Ru3Gd6N3Cl9O11 (No. 2) by ML-r²SCAN -> volume per atom 18.6 A^3/atom
Y3Ti2Al9 (Immm) by ML-r²SCAN -> total magnetic moment per atom 0.001 Bohr magnetons per atom